Estimates, from a fitted model

For each compound: ML-estimated incompressibility [gigapascals]; ML-estimated highest phonon frequency [cm⁻¹]; ML-estimated Debye temperature Θ_D [K]; ML-estimated tensile modulus [gigapascals]; ML-estimated melting temperature T_m [K]
Mg3Sb1.97Te0.03 39.1 250 230 40 1300
CuSn2Pt 109 213 230 110 1100
Cr2Ga2N 137 551 430 190 1300
Cs2ZrSi2N2O12 50 1468 360 69 1100
DyV3Cu3O12 88 951 410 100 1500
PrCrP3 111 437 390 150 1500
K4MgPdRhF13 35.0 615 300 48 880
Yb0.7Y0.3Te 46.9 153 190 67 1900
NdMn4Ge12 96 283 380 150 1200
Nd2Mg3Mo3O15 79 930 380 100 1500
Bi2Br8O15 28.1 773 200 38 540
Sc0.67Zr0.4F3.33 62 618 420 100 1600
Nd2Si2S7 49.3 570 290 63 1400
Ir2C 325 612 340 330 2000
Y2FeTe4 41.4 205 200 54 1500
Ti2.86N3.5O0.5 263 739 740 350 2200
Mg2CuIr2C10 112 1811 360 110 1400
EuRe2S8Sb2 43.8 403 230 61 1200
Al4SiO4 114 804 630 160 1700
Ni2Mo3C0.3N0.7 343 602 520 360 1700
ErO3Os 198 645 360 190 1900
Cr3ErRh6Te12 73 252 210 90 1300
AsMnPb 46.3 200 190 61 960
Cr0.95Fe0.05 170 335 610 280 2000
Li3Ta3Ti2S13 52 441 300 71 1300
NdPdC2 130 1283 370 160 1800
K2Rb2Cr2S5 26.3 415 220 35 1200
Ca2C (Fm-3m) 55 322 410 71 1600
ErScO3 177 663 510 230 2400
BaYbGe4N7 146 901 480 210 2000
HoMgSiAsP2 72 461 340 100 1600
Mo3Sb5.67Te1.33 111 265 280 150 1500